Surrogate-model predictions

Calculations on an extra F atom between lattice sites in the first coordination shell of an extra Mn atom between lattice sites in 4H-SiC with ML-estimated HSE06 (remark: shallow levels aren't counted) yield a (+2/+1) level measured from the valence band maximum of 0.58 eV.

With ML-predicted HSE06, we obtain for Y substituting for Hf paired with interstitial Li in monoclinic HfO2 (remark: shallow levels aren't counted) a thermodynamic charge transition level (-1/-2) from the valence band of 5.6 eV.

With ML-estimated HSE06, we obtain for Ga occupying one O site and one H atom in an interstitial position side by side in wurtzite ZnO (P63mc) (remark: shallow levels aren't counted) a location of ε(+4/+2) above the valence band edge of 0.44 eV.

Calculations on the nearest-neighbour configuration of a single Al vacancy and the O_i defect in alpha-Al2O3 with ML-estimated HSE06 (remark: shallow levels aren't counted) yield a transition level above valence band (+1/0) of 1.24 eV.

With ML-predicted HSE06, we obtain for a nearest-neighbor pair of cadmium substituting for silicon and a gold atom occupying a silicon site in silicon (remark: shallow levels aren't counted) a position of the -1/-2 level above the VBM of 1.09 eV.